Estimated by a model fitted to DFT

Within ML-HSE06, Y on Sn's site next to interstitial Mn in litharge-type SnO is found to have a complex binding energy with E_F at the conduction band's bottom of -0.03 eV.

Within ML-HSE06, the C_Ge-Te_Ge complex in germanium is found to have a complex binding energy with E_F at mid-gap of -0.21 eV.

A complex of the Y_Si substitutional defect and the Fe_Si substitutional defect at nearest-neighbour separation in beta-Si3N4 was studied in ML-estimated HSE06, where its binding energy (positive if they attract) (Fe_Si(-1) + Y_Si(-1) → Fe_Si–Y_Si(-2)) equals -0.44 eV.

Si substituting for La immediately neighbouring substitutional Cu on the La site in hexagonal La2O3 [P-3m1] was studied in ML-HSE06, where its stabilization energy of the pair in Cu_La(-1) + Si_La(+1) → Cu_La–Si_La(0) equals 0.57 eV.

A Li_Al substitution beside Fe replacing an Al atom in wurtzite AlN [P63mc] was studied in ML-predicted HSE06, where its Fermi-level-dependent binding energy at the valence band's top equals 0.01 eV.

Within ML-predicted HSE06, the O vacancy beside substitutional Al on the Zr sublattice in HfZrO4 [Pc] (an ordered alloy) is found to have a binding energy (positive if they attract) (Al_Zr(-1) + v_O(0) → Al_Zr–v_O(-1)) of 0.18 eV.

A Sr atom occupying a Hf site paired with substitutional Te on the O sublattice in ferroelectric orthorhombic HfO2 was studied in ML-estimated HSE06, where its charge-conserving binding energy for Sr_Hf(-2) + Te_O(0) → Sr_Hf–Te_O(-2) equals 0.53 eV.

Within ML-predicted HSE06, Ni_i, q = +1 in 3C-SiC is found to have a migration barrier of 1.9 eV.

Interstitially diffusing F, q = +1 in GaP [F-43m] (zinc-blende) was studied in ML-predicted r2SCAN, where its migration energy equals 1.52 eV.

A complex of the Be-on-Ga substitution and Mn occupying one Ga site at nearest-neighbour separation in zinc-blende GaAs was studied in ML-HSE06 (remark: shallow levels aren't counted), where its 0/-1 ionization level above the VBM equals 0.36 eV.

The Li_W-P_W pair in bulk 2H-WS2 was studied in estimated HSE06, where its binding energy (attraction positive) for Li_W(0) + P_W(0) → Li_W–P_W(0) equals 0.82 eV.

Within ML-HSE06, one Ca atom in place of a host Ga atom next to C at a site normally held by N in wurtzite GaN [P63mc] (remark: shallow levels aren't counted) is found to have a transition level for +4/+2 relative to the VBM of 0.62 eV.